Estimated by a model fitted to DFT

Task: estimate the ML-estimated r2SCAN+rVV10 result for a trigonal Sc2C(0001)/cubic MgAl2O4(100) stack (remark: this method failed a lab check: work of separation).
Answer: separation work 2.91 J m⁻²

Task: estimate the ML-estimated r2SCAN+rVV10 result for an orthorhombic PdSi(111)/orthorhombic Ti3B4(001) stack.
Answer: separation work 3.31 J m⁻²

Q: What does ML-estimated r2SCAN+rVV10 give for a β-PbF2(110)/rhombohedral LaAlO3(11-20) stack?
A: The separation work is 1.27 J m⁻².

Q: What does ML-estimated r2SCAN+rVV10 give for a rhombohedral Fe2O3(10-11)/orthorhombic SrCaGe(100) stack?
A: The separation work is 2.5 J m⁻².

Q: What does ML-estimated r2SCAN+rVV10 give for a rutile RuO2(101)/hexagonal ScB2(11-20) stack?
A: The separation work is 4.26 J m⁻².

Task: estimate the ML-estimated r2SCAN+rVV10 result for a fcc Cu(110)/orthorhombic YSi(010) stack.
Answer: separation work 2.57 J m⁻²

Task: estimate the ML-estimated r2SCAN+rVV10 result for a cubic TmAu(111)/rhombohedral ZnSnF6(01-12) stack (remark: this method failed a lab check: work of separation).
Answer: separation work 3.85 J m⁻²

Q: What does ML-estimated r2SCAN+rVV10 give for Pbam Ru5Si3(010) on Pm-3m FeCo(110)?
A: The separation work is 4.3 J m⁻².

Task: estimate the ML-estimated r2SCAN+rVV10 result for a trigonal PtSe2(0001)/monoclinic NbSb2(10-1) stack.
Answer: separation work 0.42 J m⁻²

Q: What does ML-estimated r2SCAN+rVV10 give for a hexagonal InGaO3(10-10)/trigonal Nd2O2S(0001) stack?
A: The separation work is 1.18 J m⁻².

Task: estimate the ML-estimated r2SCAN+rVV10 result for a cubic LaTe(100)/orthorhombic antiperovskite Sr3SiO(010) stack (remark: this method failed a lab check: work of separation).
Answer: separation work 0.84 J m⁻²

Task: estimate the ML-estimated r2SCAN+rVV10 result for a rhombohedral Zr3O(0001)/cubic V3Si(111) stack.
Answer: separation work 4.47 J m⁻²

Q: What does ML-estimated r2SCAN+rVV10 give for Pm-3m TbMg(100) on P6/mmm NbAu2(10-10)?
A: The separation work is 3.62 J m⁻².

Task: estimate the ML-estimated r2SCAN+rVV10 result for a cubic TbHg(100)/rhombohedral Fe2O3(01-12) stack (remark: this method failed a lab check: work of separation).
Answer: separation work 3.47 J m⁻²

Q: What does ML-estimated r2SCAN+rVV10 give for an orthorhombic SrGd2O4(001)/1:2 ordered perovskite Ba3MgNb2O9(11-20) stack?
A: The separation work is 1.96 J m⁻².

Task: estimate the ML-estimated r2SCAN+rVV10 result for the VSi2(0001)–Cd(0001) interface (remark: this method has passed no lab check, and failed one on pairs that react).
Answer: ideal work of separation (W_sep) 1.41 J m⁻²

Q: What does ML-estimated r2SCAN+rVV10 give for a tetragonal NbPd3(112)/C40 NbGe2(0001) stack?
A: The separation work is 3.84 J m⁻².

Q: What does ML-estimated r2SCAN+rVV10 give for P6/mmm LaCu2(10-11) on Pm-3m RuAl(110)?
A: The separation work is 3.05 J m⁻².

Task: estimate the ML-estimated r2SCAN+rVV10 result for the SrO(001)–Bi(0001) interface (remark: this method failed a lab check: a work of adhesion's change between two substrates).
Answer: ideal work of separation (W_sep) 0.39 J m⁻²

Task: estimate the ML-estimated r2SCAN+rVV10 result for an orthorhombic Ba2PdF6(100)/cubic CdS(100) stack.
Answer: separation work 0.7 J m⁻²

Task: estimate the ML-estimated r2SCAN+rVV10 result for Fm-3m Au(100) on Ccce AuSn4(110).
Answer: separation work 1.86 J m⁻²

Q: What does ML-estimated r2SCAN+rVV10 give for F-43m AlP(110) on I-42d CuGaS2(101)?
A: The separation work is 0.93 J m⁻².

Q: What does ML-estimated r2SCAN+rVV10 give for a delafossite PtCoO2(01-12)/cubic CaSe(100) stack (remark: this method failed a lab check: work of separation)?
A: The separation work is 0.9 J m⁻².

Q: What does ML-estimated r2SCAN+rVV10 give for Pnma PtSi(100) on Fm-3m Co2MnSi(110)?
A: The separation work is 3.23 J m⁻².